Formula & Symmetry & System & Functional & Remark & Result \\
\hline
CaB2Se4 & Fddd & - & ML-r2SCANh & - & electronic contribution to the dielectric constant 5.73 \\
Au(001) in contact with GeO2(110) (rutile structure) & - & - & ML-r2SCAN+rVV10 with HSE06 band edges & - & Schottky barrier Φn 0.50 eV \\
TiNi3 on InGaAs2(110) & - & - & ML-DFT (r2SCAN) & - & energy per unit interface area 1.11 J/m² \\
Al4Pt2Ni & R-3m & - & ML-DFT (r2SCAN) & - & estimated bandgap energy 0.00 eV \\
La4GePdS8 & Fd-3m & - & ML-DFT (r2SCAN) & without LO-TO splitting & highest Γ-point phonon frequency 349 cm-1 \\
amorphous Si15Se85 & - & - & ML-r2SCAN+D3 & a learned potential made the glass & formation energy per atom -0.12 eV/atom \\
P6/mmm CoSn(10-10) on Cmc21 K2S3(100) & - & - & ML-r2SCAN+rVV10 with HSE06 band edges & this method failed a lab check & Schottky barrier Φn 1.28 eV \\
Si1−xGex (x = 0.875)/Si1−xGex (x = 0.6875) heterostructure on Si0.25Ge0.75(001) & - & - & ML-HSE06 + spin-orbit coupling & this method failed a lab check & barrier height for electrons going from Si0.125Ge0.875 to Si0.3125Ge0.6875 -0.12 eV \\
Sn2Rb6S7 & C2/c & neutral S-site vacancy (VS), S-rich & ML-r2SCAN+rVV10 & - & E_form 1.61 eV \\
Ag(001) in contact with Ta2C(0001) (anti-CdI2 structure) & - & - & ML-r2SCAN+rVV10 & this method failed a lab check & interfacial cleavage energy 3.27 J/m² \\
TiZnNiPd & P21/m & - & ML-DFT (r2SCAN) & - & ωp 3.14 eV \\
C7H8O2Mo & P2_1/c & neutral C-site vacancy (VC), C-rich & ML-r2SCAN+rVV10 & - & E_form 0.24 eV \\
K in Ta at 700 K & - & - & ML-DFT (r2SCAN) & - & Gibbs free energy of grain boundary segregation -1.74 eV \\
Ba9Zn3Sb4O4 & P2/c & (10-1) surface & ML-RPBE & - & E_ads(C) from RPBE 3.70 eV \\
β-MoTe2(001)/CuKS2(103) (I-42d) interface & - & - & ML-r2SCAN+rVV10 & this method failed a lab check & work of separation (WoS) 0.36 J/m² \\
Pt3Ir9NiCo3 & P6/mmm & - & ML-DFT (r2SCAN) & - & direction-averaged coefficient of linear thermal expansion (CLTE) at 300 K 8.1 ppm/°C \\
ZnB2O2(OH)4 & C2/c & - & ML-DFT (r2SCAN) & - & average electron effective mass 0.53 m0 \\
P4/nmm LaOF(101) on R-3m BaNiF6(11-20) & - & - & ML-r2SCAN+rVV10 with HSE06 band edges & - & barrier height for holes going from LaOF to BaNiF6 2.81 eV \\
Ge3Mo2Ru(102) & P4/mmm & - & ML-DFT (r2SCAN) & - & E_surf 1.39 J/m² \\
Bi(0001) in contact with LiCl(110) (rock salt structure) & - & - & ML-r2SCAN+rVV10 with HSE06 band edges & - & Schottky barrier Φn 4.08 eV \\
TlCdN3O6 & R3 & H in an interstitial position (H(i)) & ML-DD-RSH-CAM & further charges may be stable & (+1/0) donor level above the valence band 3.01 eV \\
Li4As3SbO12 & R3 & Li migration by the interstitial mechanism, charge: 1, path: the easiest & ML-HSE06 on a learned potential's paths & - & Em 0.60 eV \\
PdF4(100)/GeSb2Te4(0001) stack & - & - & ML-r2SCAN+rVV10 with HSE06 band edges & - & barrier height for holes going from PdF4 to GeSb2Te4 -2.17 eV \\
Be3CdTe4(111) & P-43m & - & an ML model of the study of adsorption in HSE06 (starting from r2SCAN's structures) & - & energy of adsorption of CO from the Heyd–Scuseria–Ernzerhof (HSE06) functional -0.67 eV \\
Y2Ti2Te7 & Fd-3m & Te migration by the vacancy mechanism, charge: -2, path: the easiest & ML-r2SCAN on a learned potential's paths & - & Em 0.68 eV \\
Ga2CaTe4 & I-4 & - & ML-DFT (r2SCAN) & - & r2SCAN electronic dielectric constant 7.36 \\
PtYbB & Pnma & - & ML-DFT (r2SCAN) & - & shear modulus of elasticity 51 GPa \\
β-Ga2O3/β-Al0.5In0.5GaO3 on β-Ga2O3(−201) & - & - & an ML model of a dielectric-dependent hybrid + spin-orbit coupling & this method failed a lab check & barrier height for electrons going from β-Ga2O3 to β-Al0.5In0.5GaO3 0.11 eV \\
HfSn7O16 & Immm & interstitial Sn, in the growth that favours it most & ML-r2SCAN with HSE06 band edges & further charges may be stable & E_form (EF at midgap) 0.59 eV \\
keutschite (AgCu2AsS4) & - & (111) facet & ML-r2SCAN+rVV10 & - & E_surf 0.54 J/m² \\
La3Al11 & Immm & - & ML-DFT (r2SCAN) & - & bulk modulus K 72 GPa \\
CaSnO3/La0.5Y0.5Al0.25Sc0.75O3 heterostructure on NdGaO3(001) & - & - & an ML model of a dielectric-dependent hybrid + spin-orbit coupling & this method failed a lab check & barrier height for holes going from CaSnO3 to La0.5Y0.5Al0.25Sc0.75O3 -0.93 eV \\